These calculated values have been blurred a little, so none is exact

rutile GeO$_2$, H–Sb complex (H$_{i}$–Sb$_{Ge}$); approximate HSE06; pairing energy (neutral pair from neutral constituents, energy released on pairing): -0.87 eV
A-type La$_2$O$_3$, vacancy–Si complex (V$_{O}$–Si$_{La}$); approximate HSE06; (+1/−1) defect level above the top of the valence band: 4.48 eV
monoclinic HfO2 (P21/c), S on O's site next to a vacancy of Hf; approximate HSE06 (remark: S_O–v_Hf(0) can rearrange into a lower defect; S_O–v_Hf can rearrange into a lower defect; the host may rearrange around v_Hf(0)); pairing energy ((S$_{O}$–V$_{Hf}$)$^{0}$ formed from S$_{O}^{0}$ + V$_{Hf}^{0}$, energy released on pairing): 7.16 eV
alpha-quartz SiO$_2$ (#154), Sn–F complex (Sn$_{Si}$–F$_{O}$); approximate HSE06; (+1/0) defect level below the bottom of the conduction band: 4.05 eV
C (#227), H–Si complex (H$_{i}$–Si$_{C}$); approximate HSE06 (remark: Si_C–H_i(0) is lower with its parts further apart); (0/−1) defect level above the top of the valence band: 3.85 eV
BAs (#216), vacancy-assisted diffusion of substitutional Hf on B sites, zinc-blende, q = -2; approximate r²SCAN (remark: In r2SCAN the search met a form with two or more host atoms on other elements' sites, 1.5 eV under the path's top; In r2SCAN, at the lowest form, the triplet lies only +0.37 eV from the closed shell before it relaxes, and it has a path only in the smaller cell); 3D migration barrier: 3.22 eV
zinc blende GaSb, Si–Ga complex (Si$_{Sb}$–Ga$_{Sb}$); approximate HSE06; pairing energy ((Ga$_{Sb}$–Si$_{Sb}$)$^{-3}$ formed from Ga$_{Sb}^{-2}$ + Si$_{Sb}^{-1}$, energy released on pairing): -0.48 eV
Ge-I, Si–B complex (Si$_{Ge}$–B$_{Ge}$); approximate HSE06; pairing energy (E$_F$ at midgap, energy released on pairing): 0.13 eV
Al$_2$O$_3$ (#167), Ga interstitial migration, corundum, q = +1; approximate HSE06; 3D migration barrier: 1.91 eV
monoclinic ZrO$_2$ (#14), F–Nb complex (F$_{i}$–Nb$_{Zr}$); approximate HSE06 (remark: Nb_Zr–F_i can rearrange into a lower defect; the host may rearrange around F_i(0); F_i can rearrange into a lower defect); pairing energy (neutral pair from neutral constituents, energy released on pairing): 2.77 eV
h-BN (#194), vacancy–Mg complex (V$_{N}$–Mg$_{B}$); approximate HSE06 (remark: at or just beyond a band edge in HSE06); (+2/+1) defect level above the top of the valence band: -0.38 eV
ZnO (P63mc), Al migration by the vacancy mechanism, wurtzite, on Zn's site, paired with a vacancy of Zn, charge -1; approximate HSE06; E$_m$ in the (0 0 1) plane: 1.83 eV
HfSiO$_4$ (#141), La–F complex (La$_{Hf}$–F$_{O}$); approximate HSE06 (remark: the host may rearrange around F_O–La_Hf(-2); the host may rearrange around F_O(-1)); pairing energy ((F$_{O}$–La$_{Hf}$)$^{-2}$ formed from F$_{O}^{-1}$ + La$_{Hf}^{-1}$, energy released on pairing): 0.11 eV
zinc-blende GaAs (F-43m), Ga on As's site next to S on As's site; approximate HSE06; pairing energy ((Ga$_{As}$–S$_{As}$)$^{+1}$ formed from Ga$_{As}^{0}$ + S$_{As}^{+1}$, energy released on pairing): 0.04 eV
wurtzite GaN, F–Be complex (F$_{N}$–Be$_{Ga}$); approximate HSE06; pairing energy ((Be$_{Ga}$–F$_{N}$)$^{-1}$ formed from Be$_{Ga}^{-1}$ + F$_{N}^{0}$, energy released on pairing): 1.24 eV
wurtzite AlN (P63mc), Ca on Al's site next to Ca on Al's site; approximate HSE06; pairing energy ((Ca$_{Al}$–Ca$_{Al}$)$^{-2}$ formed from Ca$_{Al}^{-1}$ + Ca$_{Al}^{-1}$, energy released on pairing): -0.66 eV